# Approximate values from a learned model for materials that may not exist (not first-principles results)

melt-quenched amorphous Co₃Sr
functional: ML-r2SCAN meta-GGA
remark: a learned potential made the glass
ΔE_f: 0.15 eV atom⁻¹

amorphous Si83B17 at 2.395 g/cm³
functional: ML-r²SCAN+rVV10
remark: a learned potential made the glass
ΔE_f: 0.31 eV atom⁻¹

glassy barium aluminum hafnium scandium oxide (Al/(Ba+Al+Hf+Sc) = 0.19, Hf/(Ba+Al+Hf+Sc) = 0.19, Sc/(Ba+Al+Hf+Sc) = 0.09)
functional: ML-r²SCAN+rVV10
remark: a learned potential made the glass
ΔE_f: -3.34 eV atom⁻¹

glassy aluminum silicon magnesium oxide (Si/(Al+Si+Mg) = 0.33, Mg/(Al+Si+Mg) = 0.04)
functional: ML-r²SCAN+rVV10
remark: a learned potential made the glass
ΔE_f: -3.10 eV atom⁻¹

glassy IGTO (Ga:In:Sn = 38:37:25)
functional: ML-r²SCAN+rVV10
remark: a learned potential made the glass
ΔE_f: -1.85 eV atom⁻¹

amorphous Ag3S52Te40In5
functional: ML-r²SCAN+rVV10
remark: a learned potential made the glass
ΔE_f: 0.06 eV atom⁻¹

amorphous Hf56Si27Al17 oxynitride with 43% N
functional: ML-r²SCAN+rVV10
remark: a learned potential made the glass
ΔE_f: -2.54 eV atom⁻¹

glassy BZnON (35.3 at.% B, 11.8 at.% Zn, 29.1 at.% O and 23.8 at.% N)
functional: ML-r²SCAN+rVV10
remark: a learned potential made the glass
ΔE_f: -1.59 eV atom⁻¹

glassy SiAlYBON (17.7 at.% Si, 12.7 at.% Al, 9.7 at.% Y, 2.1 at.% B, 28.9 at.% O and 28.9 at.% N)
functional: ML-r²SCAN+rVV10
remark: a learned potential made the glass
ΔE_f: -2.25 eV atom⁻¹

glassy Sb-As-Te-Se (29 at.% As, 27 at.% Te and 15 at.% Se, balance Sb)
functional: ML-r²SCAN+rVV10
remark: a learned potential made the glass
ΔE_f: 0.02 eV atom⁻¹

amorphous Ni49Fe48P3
functional: ML-r2SCAN meta-GGA
remark: a learned potential made the glass
ΔE_f: 0.02 eV atom⁻¹

glassy bismuth potassium silicon oxide (K/(Bi+K+Si) = 0.21, Si/(Bi+K+Si) = 0.11)
functional: ML-r²SCAN+rVV10
remark: a learned potential made the glass
ΔE_f: -1.61 eV atom⁻¹

melt-quenched amorphous Ni-Nb (18 at.% Nb, balance Ni)
functional: ML-r2SCAN meta-GGA
remark: a learned potential made the glass
ΔE_f: -0.05 eV atom⁻¹

glassy silicon strontium aluminum phosphorus oxide (Sr/(Si+Sr+Al+P) = 0.16, Al/(Si+Sr+Al+P) = 0.14, P/(Si+Sr+Al+P) = 0.11)
functional: ML-r²SCAN+rVV10
remark: a learned potential made the glass
ΔE_f: -3.02 eV atom⁻¹

melt-quenched amorphous Fe-B-Co-Ge (17 at.% B, 16 at.% Co and 5 at.% Ge, balance Fe)
functional: ML-r2SCAN meta-GGA
remark: a learned potential made the glass
ΔE_f: 0.03 eV atom⁻¹

glassy Te-P-Sn (18 at.% P and 12 at.% Sn, balance Te)
functional: ML-r²SCAN+rVV10
remark: a learned potential made the glass
ΔE_f: 0.08 eV atom⁻¹

amorphous Ti92Zn8 oxide
functional: ML-r²SCAN+rVV10
remark: a learned potential made the glass
ΔE_f: -3.19 eV atom⁻¹

amorphous Sr78H15Ir7 at 2.446 g/cm³
functional: ML-r²SCAN+rVV10
remark: a learned potential made the glass
ΔE_f: -0.09 eV atom⁻¹

glassy Si-Se-Sb-Te (32 at.% Se, 24 at.% Sb and 9 at.% Te, balance Si)
functional: ML-r²SCAN+rVV10
remark: a learned potential made the glass
ΔE_f: -0.08 eV atom⁻¹

glassy yttrium zinc barium tantalum oxide (Zn/(Y+Zn+Ba+Ta) = 0.31, Ba/(Y+Zn+Ba+Ta) = 0.17, Ta/(Y+Zn+Ba+Ta) = 0.1)
functional: ML-r²SCAN+rVV10
remark: a learned potential made the glass
ΔE_f: -3.05 eV atom⁻¹

amorphous Si63Y21Al16 oxide
functional: ML-r²SCAN+rVV10
remark: a learned potential made the glass
ΔE_f: -3.19 eV atom⁻¹

glassy aluminum hafnium tantalum oxide (Hf/(Al+Hf+Ta) = 0.29, Ta/(Al+Hf+Ta) = 0.16)
functional: ML-r²SCAN+rVV10
remark: a learned potential made the glass
ΔE_f: -3.34 eV atom⁻¹

glassy yttrium zirconium niobium scandium oxide (Zr/(Y+Zr+Nb+Sc) = 0.23, Nb/(Y+Zr+Nb+Sc) = 0.13, Sc/(Y+Zr+Nb+Sc) = 0.12)
functional: ML-r²SCAN+rVV10
remark: a learned potential made the glass
ΔE_f: -3.68 eV atom⁻¹

glassy scandium silicon titanium oxide (Si/(Sc+Si+Ti) = 0.29, Ti/(Sc+Si+Ti) = 0.24)
functional: ML-r²SCAN+rVV10
remark: a learned potential made the glass
ΔE_f: -3.41 eV atom⁻¹